Machine-learning estimates, not calculations

Within ML-r²SCAN+rVV10, a film of cubic AcH2(110) on hexagonal Pt2Si3(0001) is found to have a work of interfacial separation of 1.75 J/m².
Within ML-r²SCAN+rVV10, Pbam PbZrO3(100) on P4/nmm LaOCl(001) is found to have a work of interfacial separation of 0.61 J/m².
Within ML-r²SCAN+rVV10, a film of cubic AuZn(100) on rhombohedral HgIn(10-14) is found to have a work of interfacial separation of 1.69 J/m².
Within ML-r²SCAN+rVV10, Cu(111) bonded to WB(112) (α-MoB structure) (remark: this method has passed no lab check, and failed one on pairs that react) is found to have a work of separation (WoS) of 3.39 J/m².
Within ML-r²SCAN+rVV10, P4/mmm FeNi(001) on Pnma SrSnO3(001) (remark: this method failed a lab check: work of separation) is found to have a work of interfacial separation of 2.81 J/m².
Within ML-r²SCAN+rVV10, Ca(111) on Sr-ended SrZrO3(101) (orthorhombic perovskite structure) (remark: this method failed a lab check: a work of adhesion's change between two substrates) is found to have a work of separation (WoS) of 0.93 J/m².
a film of hexagonal NdGa2(0001) on orthorhombic Cu3Sn(021) was studied in ML-r²SCAN+rVV10, where its work of interfacial separation equals 2.39 J/m².
Be(0001) on Co-ended CoSi(111) (FeSi structure) was studied in ML-r²SCAN+rVV10 (remark: this method has passed no lab check, and failed one on pairs that react), where its work of separation (WoS) equals 2.92 J/m².
Within ML-r²SCAN+rVV10, P63/mmc V2AlC(0001) on P21/m PbTi3O7(001) (remark: this method failed a lab check: work of separation) is found to have a work of interfacial separation of 2.97 J/m².
a film of tetragonal LaOCl(001) on orthorhombic PrScO3(101) was studied in ML-r²SCAN+rVV10, where its work of interfacial separation equals 0.74 J/m².
Pt(111) on B-ended MgB2(10−14) (aluminium diboride structure) was studied in ML-r²SCAN+rVV10 (remark: this method has passed no lab check, and failed one on pairs that react), where its work of separation (WoS) equals 3.88 J/m².
Fm-3m NaH(100) on Fm-3m PbS(100) was studied in ML-r²SCAN+rVV10, where its work of interfacial separation equals 0.33 J/m².
Within ML-r²SCAN+rVV10, a film of rhombohedral Ba2BiSbO6(01-12) on cubic CsPbBr3(100) is found to have a work of interfacial separation of 0.97 J/m².
a film of tetragonal MoSi2(001) on cubic Y2C3(110) was studied in ML-r²SCAN+rVV10, where its work of interfacial separation equals 2.65 J/m².
Within ML-r²SCAN+rVV10, a film of cubic TiRu(100) on orthorhombic W2C(111) is found to have a work of interfacial separation of 4.76 J/m².
a film of tetragonal TaO2(101) on orthorhombic Co2Si(001) was studied in ML-r²SCAN+rVV10, where its work of interfacial separation equals 2.88 J/m².
Within ML-r²SCAN+rVV10, a film of monoclinic NdNbO4(22-1) on tetragonal TeO2(110) is found to have a work of interfacial separation of 1.01 J/m².
a film of hexagonal YCo5(10-10) on orthorhombic PdGe(101) was studied in ML-r²SCAN+rVV10, where its work of interfacial separation equals 3.47 J/m².
Within ML-r²SCAN+rVV10, a film of cubic BaZrO3(100) on cubic GaP(110) is found to have a work of interfacial separation of 0.72 J/m².
a film of cubic Y2O3(110) on cubic ZnS(110) was studied in ML-r²SCAN+rVV10, where its work of interfacial separation equals 1.44 J/m².
a film of cubic VN(100) on cubic RuTe2(100) was studied in ML-r²SCAN+rVV10 (remark: this method failed a lab check: work of separation), where its work of interfacial separation equals 1 J/m².
Within ML-r²SCAN+rVV10, a film of cubic Co2MnGe(111) on hexagonal WSe2(0001) (remark: this method failed a lab check: work of separation) is found to have a work of interfacial separation of 1.15 J/m².
Within ML-r²SCAN+rVV10, P63/mmc Ti3AlC2(0001) on P6/mmm VB2(10-11) is found to have a work of interfacial separation of 4.7 J/m².
Within ML-r²SCAN+rVV10, a film of cubic SrS(100) on trigonal Hf2N2S(0001) is found to have a work of interfacial separation of 0.68 J/m².
a film of tetragonal Hf2Si(101) on tetragonal TaRu(110) was studied in ML-r²SCAN+rVV10, where its work of interfacial separation equals 4.7 J/m².
a film of cubic BaNbO3(111) on cubic SrTl(111) was studied in ML-r²SCAN+rVV10, where its work of interfacial separation equals 1.99 J/m².
P-3m1 Ta2C(10-10) on Cmcm BaZnOS(110) was studied in ML-r²SCAN+rVV10 (remark: this method failed a lab check: work of separation), where its work of interfacial separation equals 3.27 J/m².
Nb(110) bonded to SrVO3(110) (cubic perovskite structure) was studied in ML-r²SCAN+rVV10 (remark: this method has passed no lab check, and failed one on pairs that react), where its work of separation (WoS) equals 2.57 J/m².
Within ML-r²SCAN+rVV10, a film of cubic InSb(110) on cubic PbTiO3(110) is found to have a work of interfacial separation of 0.64 J/m².
a film of cubic SrN2O6(100) on tetragonal CaO2(001) was studied in ML-r²SCAN+rVV10, where its work of interfacial separation equals 0.35 J/m².
a film of tetragonal Ti5Se4(110) on cubic MgCu2(100) was studied in ML-r²SCAN+rVV10, where its work of interfacial separation equals 1.31 J/m².
Within ML-r²SCAN+rVV10, P63/m Ba4Ta2O9(10-10) on Fddd InOF(101) is found to have a work of interfacial separation of 0.67 J/m².